Rough figures, taken from calculations and perturbed at random.

Approximate r2SCAN E$_{rel}$ (lowest found at r = 3.74 Å, q = 0, zero at the nearest pair) for S on N's site next to Zn on Ga's site in wurtzite GaN (P63mc): about 0.43 eV.
For Al on Ga's site next to Al on Ga's site in wurtzite GaN (P63mc), the E$_{rel}$ (lowest found at r = 4.5 Å, q = 0, zero at the nearest pair) expected from approximate r2SCAN is about 0.14 eV.
The approximate r2SCAN data give the E$_{rel}$ (lowest found at r = 4.24 Å, q = -1, zero at the nearest pair) for N on O's site next to Sn on Hf's site in monoclinic HfO2 (P21/c) as 0.33 eV.
Within approximate r2SCAN, the E$_{rel}$ (lowest found at r = 3.96 Å, q = -1, zero at the nearest pair) for Ca on Zr's site next to F on O's site in monoclinic ZrO2 (P21/c) comes to 0.6 eV.
The approximate r2SCAN data give the E$_{rel}$ (lowest found at r = 4.49 Å, q = +1, zero at the nearest pair) for Si$_\text{Ga}$–S$_\text{O}$ in β-Ga$_2$O$_3$ as about -0.43 eV.
For Ga$_\text{Ge}$–B$_\text{Ge}$ in Ge, approximate r2SCAN gives the E$_{rel}$ (lowest found at r = 4.01 Å, q = -2, zero at the nearest pair) as about -0.14 eV.
With exchange and correlation described by approximate r2SCAN, the E$_{rel}$ (lowest found at r = 4.31 Å, q = 0, zero at the nearest pair) for N$_\text{O}$–Hf$_\text{In}$ in c-In$_2$O$_3$ is 0.0 eV.
Approximate r2SCAN puts the E$_{rel}$ (lowest found at r = 4.56 Å, q = -3, zero at the nearest pair) for Y$_\text{Zr}$–Ca$_\text{Zr}$ in m-ZrO$_2$ at 0.08 eV.
For reference, the approximate r2SCAN E$_{rel}$ (lowest found at r = 4.41 Å, q = 0, zero at the nearest pair) for F$_\text{O}$–Al$_\text{Ge}$ in tetragonal GeO$_2$ is 0.5 eV.
The E$_{rel}$ (lowest found at r = 3.74 Å, q = -3, zero at the nearest pair) that approximate r2SCAN assigns to F on O's site next to a vacancy of Hf in HfZrO4 (Pc, an ordered alloy) (remark: F_O–v_Hf can rearrange into a lower defect) is about 0.8 eV.
When N$_\text{O}$–N$_\text{O}$ in monoclinic HfO$_2$ is treated with approximate r2SCAN, the E$_{rel}$ (lowest found at r = 3.64 Å, q = -2, zero at the nearest pair) is about -0.3 eV.
Question: For O$_\text{S}$–C$_\text{S}$ in 2H-WS$_2$, what is the E$_{rel}$ (lowest found at r = 4.74 Å, q = -2, zero at the nearest pair) in approximate r2SCAN? Answer: 0.07 eV.
Within the approximate r2SCAN approximation, the E$_{rel}$ (lowest found at r = 4.5 Å, q = +1, zero at the nearest pair) for Si$_\text{Ga}$–B$_\text{Ga}$ in GaN takes the value -0.1 eV.
